Estimated by a model fitted to DFT

Task: estimate the ML-r2SCAN+rVV10 result for Im-3m Nb (110) on top of Pm-3m ScPt (110).
Answer: work of separation (WoS) 3.64 J m⁻²

Task: estimate the ML-r2SCAN+rVV10 result for the Cu (001)–CdF2 (110) (fluorite type) interface (remark: this method failed a lab check: a work of adhesion's change between two substrates).
Answer: interfacial cleavage energy 1.09 J m⁻²

Task: estimate the ML-r2SCAN+rVV10 result for Pm-3m VTc (100) on top of I41/amd YSi2 (101).
Answer: work of separation (WoS) 4.74 J m⁻²

Q: What does ML-r2SCAN+rVV10 give for P-6m2 WC (11-20) on top of Pnnm FeAs2 (010) (remark: this method failed a lab check: work of separation)?
A: The work of separation (WoS) is 3.68 J m⁻².

Q: What does ML-r2SCAN+rVV10 give for Pm-3m FeRh(110) on P63/mmc SrIn2P2(0001) (remark: this method failed a lab check: work of separation)?
A: The work of separation (WoS) is 2.14 J m⁻².

Q: What does ML-r2SCAN+rVV10 give for Pm-3m YZn (100) on top of R-3m BaNiF6 (10-10) (remark: this method failed a lab check: work of separation)?
A: The work of separation (WoS) is 6.83 J m⁻².

Task: estimate the ML-r2SCAN+rVV10 result for P42/mnm RuO2 (100) on top of P4/mmm NbRu (101).
Answer: work of separation (WoS) 4.7 J m⁻²

Task: estimate the ML-r2SCAN+rVV10 result for R3m NiS (02-21) on top of Fm-3m TmN (100) (remark: this method failed a lab check: work of separation).
Answer: work of separation (WoS) 1.42 J m⁻²

Task: estimate the ML-r2SCAN+rVV10 result for Fm-3m HoAs (100) on top of Pm-3m LuPd (111).
Answer: work of separation (WoS) 1.81 J m⁻²

Q: What does ML-r2SCAN+rVV10 give for the Au (001)–Si3N4 (0001) (β-silicon nitride structure) interface (remark: this method failed its lab check)?
A: The interfacial cleavage energy is 1.08 J m⁻².

Q: What does ML-r2SCAN+rVV10 give for Pm-3m MgAu (110) on top of Fd-3m ZnGa2O4 (110) (remark: this method failed a lab check: work of separation)?
A: The work of separation (WoS) is 1.56 J m⁻².

Q: What does ML-r2SCAN+rVV10 give for R-3m Bi (0001) on top of R-3m SnSb2Te4 (0001) (remark: this method failed a lab check: work of separation)?
A: The work of separation (WoS) is 0.4 J m⁻².

Q: What does ML-r2SCAN+rVV10 give for Cmc21 Bi2SiO5 (110) on top of I41/a SrWO4 (001)?
A: The work of separation (WoS) is 0.53 J m⁻².

Q: What does ML-r2SCAN+rVV10 give for Cmcm YSi (010) on top of P63/mmc BaAgP (11-20) (remark: this method failed a lab check: work of separation)?
A: The work of separation (WoS) is 1.37 J m⁻².

Q: What does ML-r2SCAN+rVV10 give for Fd-3m SrPd2 (100) on top of P6/mmm ZrB2 (11-20)?
A: The work of separation (WoS) is 3.04 J m⁻².

Q: What does ML-r2SCAN+rVV10 give for Pm-3m BaNbO3 (111) on top of Pm-3m LuPd (111)?
A: The work of separation (WoS) is 2.91 J m⁻².